ML-r2SCAN+rVV10 gives a-Se-Si-Sn (20 at.% Si and 14 at.% Sn, balance Se) (remark: a learned potential made the glass) a formation energy E_f of -0.35 eV atom⁻¹.
ML-r2SCAN+rVV10 predicts that a-SiMgON (33.5 at.% Si, 4.6 at.% Mg, 42.7 at.% O and 19.2 at.% N) (remark: a learned potential made the glass) has a formation energy E_f of -2.29 eV atom⁻¹.
ML-r2SCAN+rVV10 gives a-HfLuON (23.4 at.% Hf, 12.6 at.% Lu, 60.8 at.% O and 3.2 at.% N) (remark: a learned potential made the glass) a formation energy E_f of -3.65 eV atom⁻¹.
ML-r²SCAN gives Co-B-Zr metallic glass (22 at.% B and 4 at.% Zr, balance Co) (remark: a learned potential made the glass) a formation energy E_f of -0.01 eV atom⁻¹.
ML-r2SCAN+rVV10 gives amorphous Si49Al20B19Pd12 oxide (remark: a learned potential made the glass) a formation energy E_f of -2.74 eV atom⁻¹.
ML-r²SCAN gives a-Fe-B-Si (30 at.% B and 24 at.% Si, balance Fe) (remark: a learned potential made the glass) a formation energy E_f of 0.00 eV atom⁻¹.
ML-r2SCAN+rVV10 predicts that amorphous C40H60 at 1.858 g/cm³ (remark: a learned potential made the glass) has a formation energy E_f of -0.02 eV atom⁻¹.
ML-r²SCAN predicts that Fe-B-Co metallic glass (31 at.% B and 31 at.% Co, balance Fe) (remark: a learned potential made the glass) has a formation energy E_f of -0.03 eV atom⁻¹.
ML-r2SCAN+rVV10 predicts that a-SiLaBON (33.4 at.% Si, 4.5 at.% La, 3.3 at.% B, 19.4 at.% O and 39.4 at.% N) (remark: a learned potential made the glass) has a formation energy E_f of -1.71 eV atom⁻¹.
ML-r2SCAN+rVV10 gives a-Se-Te-Ge (29 at.% Te and 12 at.% Ge, balance Se) (remark: a learned potential made the glass) a formation energy E_f of -0.01 eV atom⁻¹.
ML-r2SCAN+rVV10 predicts that a-Zr-Se-Si (41 at.% Se and 9 at.% Si, balance Zr) (remark: a learned potential made the glass) has a formation energy E_f of -1.14 eV atom⁻¹.
ML-r2SCAN+rVV10 predicts that amorphous aluminum hafnium yttrium oxide (Al₀.₃₉Hf₀.₃₄Y₀.₂₇O₁.₆₇) (remark: a learned potential made the glass) has a formation energy E_f of -3.60 eV atom⁻¹.
ML-r2SCAN+rVV10 gives a-Zn-Ge-In-O (cation ratio Zn:Ge:In = 80:17:3) (remark: a learned potential made the glass) a formation energy E_f of -1.61 eV atom⁻¹.
ML-r2SCAN+rVV10 gives amorphous germanium gallium boron oxide (Ge₀.₅₄Ga₀.₃₉B₀.₀₇O₁.₇₇) (remark: a learned potential made the glass) a formation energy E_f of -1.84 eV atom⁻¹.
ML-r2SCAN+rVV10 predicts that amorphous Sb53Ge23Nb20Se4 (remark: a learned potential made the glass) has a formation energy E_f of 0.05 eV atom⁻¹.
ML-r2SCAN+rVV10 gives amorphous silicon gallium zinc oxide (Si₀.₆₄Ga₀.₂₉Zn₀.₀₇O₁.₇₈₅) (remark: a learned potential made the glass) a formation energy E_f of -2.60 eV atom⁻¹.